We used a machine-learned model to estimate what the named method would give for every value below; these are not calculations or measurements. Some random noise has been added.

Next is the Pd_Ge-Sn_Ge associate in zincblende Si₀.₅Ge₀.₅ (ordered alloy structure), where estimated HSE06 hybrid DFT puts the binding energy (positive if they attract) (between neutral defects) at about 0.47 eV.
For reference, the estimated HSE06 hybrid DFT binding energy (positive if they attract) (between neutral defects) for a selenium–gold defect pair ($\mathrm{Se_{Si}}$–$\mathrm{Au_{i}}$) in zinc-blende Si$_{0.5}$Ge$_{0.5}$ (F$\bar{4}$3m, chemically ordered alloy) is about 1.2 eV.
The table lists the estimated HSE06 hybrid DFT stepwise interstitial binding energy for a vacancy decorated with three N on adjacent substitutional sites in germanium (Ge) after capturing interstitial Mo (remark: all defects neutral) as 3.0 eV.
The value we adopt for the estimated HSE06 hybrid DFT pair binding energy (neutral pair from neutral constituents, positive if bound) of the Pt interstitial adjacent to a substitutional Co impurity in diamond-cubic germanium is about 1.8 eV.
Estimated binding energy E$_{b}$ (neutral defects, isolated defects minus complex) for the Zn–Te complex (Zn$_\text{Si}$–Te$_\text{Si}$) in elemental silicon (estimated HSE06 hybrid DFT): 2.24 eV.
Method: estimated HSE06 hybrid DFT; property: full dissociation energy (cost of separating the cluster into a vacancy and individual dopants, all neutral); structure: a monovacancy with two Zn and two B substituted in its first shell in diamond-cubic Ge; value: 2.0 eV.
We consider the Mn interstitial attached to the dopant-decorated vacancy B4V in diamond-cubic Ge (Fd-3m), for which the estimated HSE06 hybrid DFT neutral-interstitial binding energy is about 3.35 eV.
What does estimated HSE06 hybrid DFT give for the pairing energy for neutral defects (positive means attraction) of the copper-cobalt pair (Cu_Ge–Co_i) in α-germanium? 1.4 eV.
For a system consisting of a cluster of one Sn substituted next to a vacancy in diamond-cubic Ge (Fd3̄m) with an extra Ni atom between lattice sites attached, the estimated HSE06 hybrid DFT interstitial trapping energy (energy before capture minus energy after, neutral charge states throughout) is 2.8 eV.
For interstitial Co next to interstitial Hf in diamond cubic Si (Fd-3m), the binding energy Eb (neutral pair from neutral constituents, > 0 is attractive) at the estimated HSE06 hybrid DFT level of theory is 1.8 eV.
Note that the estimated HSE06 hybrid DFT complex binding energy (positive means attraction) for neutral pair from neutral constituents for an Y–Au defect pair (Y(Si)–Auᵢ) in Si is 2.4 eV.
For the defect in diamond cubic Si (Fd3̄m, cubic) made by adding one Fe atom in an interstitial position to a vacant site bordered by four C in substitutional positions (remark: all defects neutral), the incremental interstitial binding energy at the estimated HSE06 hybrid DFT level of theory is about 1.2 eV.
If estimated HSE06 hybrid DFT is used for diamond cubic elemental silicon (Fd-3m) containing one vanadium atom in an interstitial position attached to a complex of one vacancy and two Bi on adjoining lattice sites, the resulting capture energy (drop in energy on adding one neutral interstitial to the neutral cluster) is about 2.2 eV.
The estimated HSE06 hybrid DFT value of the E_b for neutral pair from neutral constituents (energy released on pairing) for F at a substitutional site adjacent to Ta at a substitutional site in diamond-cubic germanium (Fd-3m) is 2.13 eV.
With the estimated HSE06 hybrid DFT functional, the binding energy of the added interstitial for an interstitial N atom added to a vacancy with four Te on neighbouring lattice sites in diamond cubic Si (Fd-3m) (remark: all defects neutral) works out to 1.3 eV.
At the estimated HSE06 hybrid DFT level, the association energy (neutral defects, energy released on pairing) for the Cu-Cu pair (Cu_{Si}–Cu_{Ge}) in zincblende Si0.5Ge0.5 (chemically ordered alloy) is about 0.5 eV.
Q: What is the estimated HSE06 hybrid DFT interstitial binding energy (relative to the existing neutral cluster and a distant neutral interstitial, positive if bound) for Ni at an interstitial site trapped by the vacancy-centred Se4V cluster in diamond cubic elemental silicon (#227)? A: about 0.90 eV.
What does estimated HSE06 hybrid DFT give for the attachment energy (one extra neutral interstitial joining a neutral cluster, positive if bound) of the complex formed when the Hf_i defect joins the vacancy-dopant cluster InV in diamond-cubic Ge (Fd-3m)? 2.43 eV.
